Estimated by a model fitted to DFT

C49 HfGe2(010)/3C-Ag(110) junction by ML-r²SCAN+rVV10 -> ideal work of separation 2.02 J m⁻²
CuAu(101) deposited on CoO-terminated PtCoO2(01−11) by ML-r²SCAN+rVV10 (remark: this method has passed no lab check, and failed one on pairs that react) -> ideal work of separation 1.99 J m⁻²